Output of a DFT surrogate for real and hypothetical materials (not calculations):

Q: What does ML-DFT-r2SCAN give for the (0001) surface of Rh2Sn3 in P63/mmc?
A: The surface energy per unit area is 0.94 J/m^2.

Q: What does ML-DFT-r2SCAN give for a (100)-oriented surface of monoclinic In<sub>3</sub>AsS<sub>3</sub> in Cm, no. 8?
A: The surface energy per unit area is 0.43 J/m^2.

Task: estimate the ML-r²SCAN+rVV10 result for a (210)-oriented surface of orthorhombic Nb<sub>3</sub>Mo<sub>3</sub>AlSn in Pmm2, no. 25.
Answer: surface energy per unit area 2.80 J/m^2

Q: What does ML-DFT-r2SCAN give for a (11-24)-oriented surface of trigonal BiInTeO<sub>6</sub> in P-31c, no. 163?
A: The surface energy per unit area is 0.87 J/m^2.